Surrogate-model predictions

At the ML-estimated r²SCAN+rVV10 level, the orthorhombic YSi(010)/hexagonal Zr(0001) interface shows a work of separation per unit area of 2.3 J/m².